Predictions of a model fitted to DFT for known or invented materials (not simulated directly).

- LaK5Au4 (P4/mmm): ML-DFT (r2SCAN) E_form -0.3 eV atom⁻¹
- In15VSe16S8 (Cm), S vacancy: ML-DD-RSH-CAM (remark: further charges may be stable) (+1/0) charge transition level above the VBM 1.3 eV
- Sc6ThHf7Te14(3-1-24) surface (R-3): ML-DFT (r2SCAN) E_surf 0.7 J m-2
- Y5Rh6Zn(010) surface (Immm): ML-DFT (r2SCAN) work function 3.5 eV
- Bi2O2Te (C2/m): ML-DFT (r2SCAN) static relative permittivity 68
- Cr2MnAuN(001) surface (Pmm2): an ML model of the study of adsorption in HSE06+D4 (starting from r²SCAN's structures) H adsorption energy (HSE06+D4) -0.4 eV
- MgHgAs8 (P21), vacancy on the As sublattice (VAs): ML-hybrid DFT (HSE06) (remark: further charges may be stable) (0/−1) charge transition level above the VBM 0.5 eV
- melt-quenched amorphous In2O3–SnO2–Ga2O3 (50.8 mol% In2O3, 43.8 mol% SnO2, 5.5 mol% Ga2O3): ML-r²SCAN+rVV10 (remark: a learned potential made the glass) Young's modulus E 114 GPa
- TiSb contact to SiGe(110): ML-DFT (r2SCAN) interfacial energy σ 0.7 J m-2
- melt-quenched amorphous (B2O3)0.588(SiO2)0.319(Nb2O5)0.092: ML-r²SCAN with HSE06's shift (remark: a learned potential made the glass; this method failed a lab check) predicted Tauc optical gap 5.1 eV
- P6/mmm YGa2(10-11) on P-3m1 Ba3MgNb2O9(11-20): ML-r²SCAN+rVV10 with HSE06 band edges (remark: this method failed a lab check) n-type barrier height 0.2 eV
- Ir2W(110) surface (I4/mmm): ML-DFT (r2SCAN) work function 5.1 eV
- Y11Ir4In9 (Cmmm): ML-DFT (r2SCAN) E_form -0.8 eV atom⁻¹
- Na3Li3Ga2F12 (Pm): ML-r²SCAN+U (remark: without LO-TO splitting) ω_max(Γ) 604 cm⁻¹
- NaGaSn2N4 (I-42m), (103) surface: ML-DFT (r2SCAN) E_surf 1.6 J m-2
- Ca5O3S2 (C2): ML-r²SCAN+rVV10 predicted Eg 3.3 eV